Surrogate-model predictions

orthorhombic Mo₂C (111)/hexagonal Nb₂AlC (0001) by ML-predicted r2SCAN+rVV10 → work of separation 4.52 J/m²
film of Sr (111) on WO₂ (100) (tugarinovite type) by ML-predicted r2SCAN+rVV10 (remark: this method has passed no lab check, and failed one on pairs that react) → work of separation 1.74 J/m²
cubic LaNi₂ (110)/cubic TiC (100) by ML-predicted r2SCAN+rVV10 → work of separation 2.79 J/m²
cubic Nb₃Pt (100)/cubic Fe (110) by ML-predicted r2SCAN+rVV10 → work of separation 4.61 J/m²
hexagonal Ni₃N (101̄1)/orthorhombic CaAg (111) by ML-predicted r2SCAN+rVV10 → work of separation 2.81 J/m²
hexagonal Ho (101̄0)/cubic Cu₃Au (100) by ML-predicted r2SCAN+rVV10 → work of separation 3.21 J/m²
tetragonal SrMoO₄ (101)/triclinic Mg₂V₂O₇ (001) by ML-predicted r2SCAN+rVV10 → work of separation 0.67 J/m²
monoclinic MoO₂ (010)/tetragonal SnO₂ (101) by ML-predicted r2SCAN+rVV10 (remark: this method failed a lab check: work of separation) → work of separation 2.29 J/m²
Pm-3m PdCu3(100) on P-6m2 LiPd(10-11) by ML-predicted r2SCAN+rVV10 → work of separation 3.02 J/m²
cubic V (110)/orthorhombic Ba₃GeO (010) by ML-predicted r2SCAN+rVV10 (remark: this method failed a lab check: work of separation) → work of separation 1.51 J/m²
Fm-3m Pt(100) on Pnma ZrGe(010) by ML-predicted r2SCAN+rVV10 → work of separation 4.61 J/m²
orthorhombic MoP₂ (021)/monoclinic NbSb₂ (101̄) by ML-predicted r2SCAN+rVV10 → work of separation 1.43 J/m²
Im-3m V(110) on P63/mmc LiO(0001) by ML-predicted r2SCAN+rVV10 (remark: this method failed a lab check: work of separation) → work of separation 0.95 J/m²
Fm-3m LaTe(100) on C2/m TaSb2(20-1) by ML-predicted r2SCAN+rVV10 → work of separation 1.42 J/m²
P6/mmm HfB2(11-20) on R-3m B6O(01-12) by ML-predicted r2SCAN+rVV10 (remark: this method failed a lab check: work of separation) → work of separation 4.14 J/m²
Fm-3m NbN(100) on P42/mnm MnO2(100) by ML-predicted r2SCAN+rVV10 (remark: this method failed a lab check: work of separation) → work of separation 2.47 J/m²
cubic SrN₂O₆ (100)/tetragonal K₂MgH₄ (001) by ML-predicted r2SCAN+rVV10 → work of separation 0.32 J/m²
P63/mmc Al5C3N(0001) on I41/amd HfSiO4(100) by ML-predicted r2SCAN+rVV10 → work of separation 1.1 J/m²
P4/nmm BaZrN2(001) on Ibam SiSe2(110) by ML-predicted r2SCAN+rVV10 → work of separation 0.33 J/m²
cubic Pb (100)/orthorhombic Cu₂GeTe₃ (010) by ML-predicted r2SCAN+rVV10 → work of separation 0.5 J/m²
rhombohedral Ba₃V₂O₈ (0001)/orthorhombic SiSe₂ (100) by ML-predicted r2SCAN+rVV10 → work of separation 0.18 J/m²
Fm-3m VH2(111) on Fd-3m LuRh2(111) by ML-predicted r2SCAN+rVV10 → work of separation 3.54 J/m²
R32 Ni3Se2(10-11) on Pm-3m Ti3AlC(100) by ML-predicted r2SCAN+rVV10 → work of separation 3.13 J/m²
cubic LaPb₃ (110)/cubic ZrRh₃ (110) by ML-predicted r2SCAN+rVV10 → work of separation 3.11 J/m²
cubic TaIr₃ (100)/rhombohedral CdCN₂ (011̄2) by ML-predicted r2SCAN+rVV10 (remark: this method failed a lab check: work of separation) → work of separation 1.82 J/m²
cubic K₂S (110)/cubic Rb₂S (110) by ML-predicted r2SCAN+rVV10 → work of separation 0.65 J/m²
trigonal Sc₂C (011̄1)/cubic Th (100) by ML-predicted r2SCAN+rVV10 → work of separation 1.97 J/m²
cubic ThN (100)/tetragonal HfO₂ (100) by ML-predicted r2SCAN+rVV10 (remark: this method failed a lab check: work of separation) → work of separation 1.64 J/m²
Cmc21 WP2(010) on P6222 NbSi2(10-11) by ML-predicted r2SCAN+rVV10 → work of separation 2.16 J/m²
film of Ce (001) on N-ended Ta₂N (112̄1) (ε-Fe2N type) by ML-predicted r2SCAN+rVV10 (remark: this method has passed no lab check, and failed one on pairs that react) → work of separation 2.88 J/m²
film of W (110) on Sr-ended SrMoO₃ (001) (cubic perovskite type) by ML-predicted r2SCAN+rVV10 (remark: this method has passed no lab check, and failed one on pairs that react) → work of separation 1.43 J/m²
Pnma HfSi(001) on Pnma Pt2Ge3(100) by ML-predicted r2SCAN+rVV10 → work of separation 2.89 J/m²